Estimates for ideal, clean interfaces

| compound | method | remark | result |
|---|---|---|---|
| interface between RuAl(110) and Ta-terminated Ta₂N(0001) | ML-predicted r2SCAN+rVV10 | this method has passed no lab check, and failed one on pairs that react | interface separation energy 5.44 J/m^2 |
| NiAl(110) grown on Co₂B(101) | ML-predicted r2SCAN+rVV10 | - | work of separation per unit area 4.08 J/m^2 |
| ScB₁₂(111) grown on LaPd₃(111) | ML-predicted r2SCAN+rVV10 | - | work of separation per unit area 3.17 J/m^2 |
| LuIr₂(110) grown on Tm(0001) | ML-predicted r2SCAN+rVV10 | - | work of separation per unit area 4.47 J/m^2 |
| PrHg(110) grown on Si₃Ge(112) [diamond structure (110)] | ML-predicted r2SCAN+rVV10 | this method failed a lab check: work of separation | work of separation per unit area 2.37 J/m^2 |
| I4/mmm WSi2(001) on F-43m ZnSe(110) | ML-predicted r2SCAN+rVV10 | this method failed a lab check: work of separation | work of separation per unit area 0.95 J/m^2 |
| Nb₃Pt(110) grown on Sr₃SiO(100) | ML-predicted r2SCAN+rVV10 | this method failed a lab check: work of separation | work of separation per unit area 2.59 J/m^2 |
| interface between Sc(0001) and W₂C(101) | ML-predicted r2SCAN+rVV10 | this method has passed no lab check, and failed one on pairs that react | interface separation energy 4.4 J/m^2 |